Estimates from a network trained on simulations for real and hypothetical materials (not first-principles results).

ScZrAu₄Rh₂ (P4/mmm) | ML-DFT (r2SCAN) | negative ratio of transverse to axial strain: 0.381
SrSn₇P₁₂ (Immm) | ML-DFT (r2SCAN) | negative ratio of transverse to axial strain: 0.265
In2NbF8 (P-1) | ML-r²SCAN+rVV10 | negative ratio of transverse to axial strain: 0.328
YNiGa₆ (P4/mmm) | ML-DFT (r2SCAN) | negative ratio of transverse to axial strain: 0.331
Hf₄Nb₃Al₃Zn₅Cr₃ (P-42m) | ML-DFT (r2SCAN) | negative ratio of transverse to axial strain: 0.257
ZnGa₃Tm (P-1) | ML-DFT (r2SCAN) | negative ratio of transverse to axial strain: 0.275
Cu₂Ni₉Pd₃Rh₁₀ (P6₃/mmc) | ML-DFT (r2SCAN) | negative ratio of transverse to axial strain: 0.318
Hf5Al2Ga3Ge5 (P-1) | ML-DFT (r2SCAN) | negative ratio of transverse to axial strain: 0.250
Be3Hg (Pm-3n) | ML-DFT (r2SCAN) | negative ratio of transverse to axial strain: 0.246
In4ZrRu5 (P4/mmm) | ML-DFT (r2SCAN) | negative ratio of transverse to axial strain: 0.299
SrCaLa₂In₄ (R-3m) | ML-DFT (r2SCAN) | negative ratio of transverse to axial strain: 0.284
ScMgCo (Cmcm) | ML-DFT (r2SCAN) | negative ratio of transverse to axial strain: 0.260
Li3Ag2Al5S10 (Pna21) | ML-DFT (r2SCAN) | negative ratio of transverse to axial strain: 0.311
BTiMo₆ (P4/mmm) | ML-DFT (r2SCAN) | negative ratio of transverse to axial strain: 0.317
Cu₂NiSiTe₄ (I-42m) | ML-r²SCAN+rVV10 | negative ratio of transverse to axial strain: 0.340
Y2CoNiGa10 (P4/mmm) | ML-DFT (r2SCAN) | negative ratio of transverse to axial strain: 0.250
Ge₁₆IF₃₁ (P1) | ML-DFT (r2SCAN) | negative ratio of transverse to axial strain: 0.241
V₃ZrSb₂As₂ (Amm2) | ML-DFT (r2SCAN) | negative ratio of transverse to axial strain: 0.219
BaMg₂Sc (Cmcm) | ML-DFT (r2SCAN) | negative ratio of transverse to axial strain: 0.251
C₃H₅AgOP₂ (P2₁/c) | ML-r²SCAN+rVV10 | negative ratio of transverse to axial strain: 0.290
Ca₃Ga₂ (Cmmm) | ML-DFT (r2SCAN) | negative ratio of transverse to axial strain: 0.240
YPt₅Mg (P4/mmm) | ML-DFT (r2SCAN) | negative ratio of transverse to axial strain: 0.329
AsZn₁₂ (I4/mmm) | ML-DFT (r2SCAN) | negative ratio of transverse to axial strain: 0.372
BaSbO(BO₃) (Pnma) | ML-DFT (r2SCAN) | negative ratio of transverse to axial strain: 0.290
NiCoS4 (P21/c) | ML-DFT (r2SCAN) | negative ratio of transverse to axial strain: 0.215
PrRh2Al (Pm) | ML-DFT (r2SCAN) | negative ratio of transverse to axial strain: 0.350
ScFe₂Ga₂ (Pbcm) | ML-DFT (r2SCAN) | negative ratio of transverse to axial strain: 0.269
CeLaCuAu (F-43m) | ML-DFT (r2SCAN) | negative ratio of transverse to axial strain: 0.355
AgTiVO₅ (P2₁/m) | ML-DFT (r2SCAN) | negative ratio of transverse to axial strain: 0.339
SrLa₃Ga₁₄Ir₂ (Fmm2) | ML-DFT (r2SCAN) | negative ratio of transverse to axial strain: 0.261
Ag₂HgSiTe₃S (Cm) | ML-r²SCAN+rVV10 | negative ratio of transverse to axial strain: 0.357
Zr₄BN (P2/m) | ML-DFT (r2SCAN) | negative ratio of transverse to axial strain: 0.294